Co$_3$Ta$_7$O$_{19}$ (C2)
functional: ML-r2SCAN+U
estimated electronic band gap: 0.55 eV

Tl$_4$BaO$_3$ (I4/mcm)
functional: ML-r2SCAN
estimated electronic band gap: 1.01 eV

(As$_4$SeS$_2$)(As$_4$S$_3$)$_2$ (P-1)
functional: ML-r2SCAN+rVV10
estimated electronic band gap: 2.02 eV

Zr$_5$Bi (R32)
functional: ML-r2SCAN+rVV10
estimated electronic band gap: 0.00 eV